These calculated values have been blurred a little, so none is exact

1. 4H-SiC, fluorine substituting for carbon paired with scandium in place of one silicon atom: approximate HSE06 ε(+2/+1) − E_V 2.06 eV
2. wurtzite GaN [P63mc], first-neighbour pair formed by an extra N atom between lattice sites and Sc at a site normally held by Ga: approximate HSE06 pair binding energy (Sc_Ga(0) + N_i(-1) → Sc_Ga–N_i(-1)) 0.81 eV
3. HfZrO4 [Pc], Zr monovacancy adjacent to substitutional Si on the Hf site, an ordered alloy: approximate HSE06 (remark: Si_Hf–v_Zr(0) can rearrange into a lower defect; the host may rearrange around Si_Hf–v_Zr(0); the host may rearrange around Si_Hf–v_Zr(-1); Si_Hf–v_Zr can rearrange into a lower defect) ε(0/-1) − E_V 1.55 eV
4. α-Al2O3, Ca in place of one Al atom next to Cl substituting for O: approximate HSE06 binding energy associated with Ca_Al(0) + Cl_O(+1) → Ca_Al–Cl_O(+1) 0.66 eV
5. monoclinic HfO2, N in place of one O atom next to a Cu_i interstitial: approximate HSE06 energy of the +4/+2 transition below the conduction band bottom 3.89 eV
6. zinc-blende GaAs [F-43m], B_Ga-O_As pair: approximate HSE06 transition level above valence band (+1/-1) 1 eV
7. rhombohedral LaAlO3, single Al vacancy in the first coordination shell of substitutional Ca on the La site: approximate HSE06 charge-conserving binding energy for Ca_La(-1) + v_Al(-3) → Ca_La–v_Al(-4) -0.66 eV
8. TiO2 [P42/mnm], K atom at an interstitial site in the +1 charge state, rutile: approximate HSE06 hopping barrier for long-range diffusion (along [0 0 1]) 1.35 eV
9. wurtzite AlN, one Ge atom in place of a host Al atom adjacent to the Si_Al substitutional defect: approximate HSE06 pair binding energy (Ge_Al(-1) + Si_Al(+1) → Ge_Al–Si_Al(0)) 0.89 eV
10. SnO2 [P42/mnm], migration of interstitial arsenic, rutile, charge +3: approximate r2SCAN (remark: r2SCAN's barrier changed by -0.36 eV from the smaller supercell to the larger, so it may not be converged in the cell's size) migration barrier (in all three dimensions) 1.54 eV
11. diamond cubic Si [Fd-3m], N_i defect directly beside an interstitial O atom: approximate HSE06 binding energy (positive if they attract) (Fermi level at mid-gap) 1.71 eV
12. quartz (SiO2) [P3221], nearest-neighbor pair of a Li interstitial and substitutional Ga on the Si sublattice: approximate HSE06 (remark: Ga_Si–Li_i can rearrange into a lower defect) transition level below conduction band (+1/0) 7.7 eV
13. bixbyite Sc2O3, N on O's site next to a vacancy of Sc: approximate HSE06 binding energy (positive if they attract) (N_O(-1) + v_Sc(-3) → N_O–v_Sc(-4)) -1.51 eV
14. 2H-MoS2, Mo monovacancy with one W atom in place of a host Mo atom as its nearest neighbour: approximate HSE06 (-1/-2) level measured from the valence band maximum 1.04 eV
15. cubic BN, C on N's site next to O on N's site: approximate HSE06 (remark: at or just beyond a band edge in HSE06) transition level above valence band (0/-2) 5.76 eV
16. monoclinic ZrO2, Al on Zr's site next to Ge on Zr's site: approximate HSE06 (remark: the host may rearrange around Al_Zr–Ge_Zr(+1)) charge-conserving binding energy for Al_Zr(0) + Ge_Zr(+1) → Al_Zr–Ge_Zr(+1) 0.52 eV
17. rutile GeO2 [P42/mnm], As at a site normally held by Ge immediately neighbouring the Ge vacancy: approximate HSE06 (remark: As_Ge–v_Ge can rearrange into a lower defect; v_Ge can rearrange into a lower defect) complex binding energy, As_Ge(+1) + v_Ge(-3) → As_Ge–v_Ge(-2) 1.37 eV
18. fluorite CaF2, Al interstitial in charge state +3: approximate r2SCAN (remark: 2 of the search's elastic bands or relaxations gave no result, which could hide a lower path) migration barrier (in all three dimensions) 1.81 eV
19. diamond, first-neighbour pair formed by one O atom in place of a host C atom and substitutional S on the C site: approximate HSE06 (remark: O_C–S_C(-1) has rearranged away from the named sites; O_C–S_C(-2) has rearranged away from the named sites) thermodynamic -1/-2 level above the valence band 4.93 eV
20. β-Ga2O3, Fe_Ga-N_O complex: approximate HSE06 position of the +1/0 level above the VBM 1.5 eV
21. InGaZnO4 [P2/m], nearest-neighbour configuration of Hf occupying one In site and a vacancy left by a missing O atom, an ordered alloy: approximate HSE06 binding energy (positive if they attract) (between neutral defects) -0.1 eV